# Estimates from a network trained on simulations for real and hypothetical materials

Bi2Pt2O7 [Fd-3m], Bi and Pt on each other's sites, charge: 0 by ML-DFT (r2SCAN) -> site-exchange energy for two neighboring atoms 2.57 eV
Cmc21 Si2N2O(100) on P63mc ZnO(10-10), fit 2 by ML-r2SCAN+rVV10 with HSE06 band edges -> hole barrier from Si$_2$N$_2$O into ZnO -0.41 eV
CaNi2Al [Pmma] by ML-hybrid DFT (HSE06) -> predicted energy band gap 0.00 eV
CrHoO$_4$F [C2/m] by ML-DFT (r2SCAN) -> hole eff. mass 5.4 m_0